At the ML-r2SCAN+rVV10 level, Ta2Ni(101) deposited on LaMg(100) (remark: this method failed a lab check) shows a work of separation of 3.1 J/m².
At the ML-r2SCAN level, CaPtZn4 [F-43m] shows a bulk modulus of 101 GPa.
According to ML-r2SCAN, CaHg21Te7I29Br [C2/c] has an electronic permittivity by r2SCAN of 5.8.
At the ML-r2SCAN on a learned potential's paths level, interstitial titanium (Ti(i)) diffusion in SnTi [Pm-3m] (path: the easiest) shows a migration barrier of 0.3 eV.
According to ML-r2SCAN+rVV10, Mn4Se3Br2 [P-3m1] has a formation energy of -1.0 eV/atom.
According to ML-r2SCAN+rVV10, Ba3Ge4Te [R3c] (remark: without LO-TO splitting) has a highest zone-center phonon frequency of 239 cm-1.
According to ML-r2SCAN, the (211) surface of Th6Sb20P9Os9Pt8 [Im-3m] has a surface energy of 1.2 J/m2.
At the ML-r2SCAN level, LiCdBO3 [P-1] shows a mean linear thermal expansion at 300 K of 10 ppm/K.
According to ML-r2SCAN, the W host with Sb solute at T = 850 K has a free energy of segregation to grain boundaries of -1.8 eV.
At the ML-r2SCAN level, ZrTi7Si4Ge4 [Cmmm] shows a predicted band gap of 0.0 eV.
At the ML-HSE06 level, Y(Ag) in TmAgSe2 [P2_12_12_1] (remark: further charges may be stable; 4f levels left out) shows a transition level above valence band (+1/0) of 1.9 eV.
According to ML-r2SCAN, the (001) surface of YFe11Si [Pmma] has a work function of 3.8 eV.